{"formula": "YSc₃Al₈Ga₃BiO₂₄", "sg": "C2/m, No. 12", "case": "temperature: 300 K", "xc": "ML-DFT (r2SCAN)", "coherence contribution to lattice thermal conductivity in percent": 13.7}